A fitted model's guesses for possibly hypothetical materials (not simulated directly).

In (101) contact to ML MoSSe (S side down); ML-r2SCAN+rVV10 with HSE06 band edges (remark: this method failed a lab check); Schottky barrier Φ$_{n}$ 0.18 eV
TiSe$_{2}$ contact to ML ZrS$_{2}$; ML-r2SCAN+rVV10 with HSE06 band edges (remark: this method failed a lab check); Schottky barrier Φ$_{n}$ 0.48 eV
Ru (0001) contact to ML antimonene; ML-r2SCAN+rVV10 with HSE06 band edges (remark: this method failed a lab check); Schottky barrier Φ$_{n}$ 0.90 eV
ZrSiS contact to ML GaSe; ML-r2SCAN+rVV10 with HSE06 band edges (remark: this method failed a lab check); Schottky barrier Φ$_{n}$ 1.49 eV
monolayer InSe on W(111); ML-r2SCAN+rVV10 with HSE06 band edges (remark: this method failed a lab check); Schottky barrier Φ$_{n}$ 1.03 eV
monolayer GaSe on W(111); ML-r2SCAN+rVV10 with HSE06 band edges (remark: this method failed a lab check); Schottky barrier Φ$_{n}$ 1.56 eV
monolayer PbI2 on HfTe2; ML-r2SCAN+rVV10 with HSE06 band edges (remark: this method failed a lab check); Schottky barrier Φ$_{n}$ 0.64 eV
Ta (111) contact to ML SnS; ML-r2SCAN+rVV10 with HSE06 band edges (remark: this method failed a lab check); Schottky barrier Φ$_{n}$ 0.95 eV